Properties predicted by machine learning for possibly hypothetical materials.

AlGaN₂ (10-10)–V₂C interface
functional: ML-r2SCAN with HSE06 band edges
remark: this method failed a lab check
ΦBn: 1.50 eV

ordered K₀.₂₅Li₀.₇₅NbO₂ [P-3m1, No. 164]
functional: ML-r2SCAN and r2SCAN+rVV10
optical dielectric constant: 7.56

crystalline HfW on amorphous HfO2 with 7 O/nm² between them
functional: ML-r²SCAN
remark: a learned potential made the glass
work of adhesion Wad for rigid separation: 3.41 J/m²

La2Mg3Pb4SO9 [P-1], Se on S's site
functional: ML-HSE06
remark: further charges may be stable
donor level (+/0) above Ev: 0.26 eV

bixbyite-structured Y₂O₃ (110)/Os (0001) interface
functional: ML-r2SCAN+rVV10 with HSE06 band edges
ΦBn: 2.54 eV

NiSc deposited on amorphous HfO₂, with 4.5 interfacial O atoms per nm²
functional: ML-r²SCAN
remark: a learned potential made the glass; this method failed a lab check
metal gate effective work function: 3.55 eV

YbGa [R3m, No. 160]
functional: ML-r2SCAN, quasi-harmonic to first order
mean linear thermal expansion coefficient at 300 K from r2SCAN: 15.1 ppm/K

ZrZnBa [I4mm]
functional: ML-r²SCAN
estimated VBM–CBM gap: 0.00 eV

Rb2NiAs2 [Cmcm], As on Rb's site
functional: ML-r2SCAN with HSE06 band edges
remark: further charges may be stable
donor level (+/0) above Ev: 0.38 eV

Cs₂GdBeHS₇ [Cmcm, No. 63]
functional: ML-r2SCAN and r2SCAN+rVV10
optical dielectric constant: 4.21

ordered KMg₀.₅Zn₀.₅HF₂ [I4/mmm, No. 139], (103) surface plane
functional: ML-r2SCAN+rVV10
valence band maximum below the vacuum level: 5.02 eV

Cs3In2Br9 [R3]
functional: ML-r2SCAN and r2SCAN+rVV10
optical dielectric constant: 3.33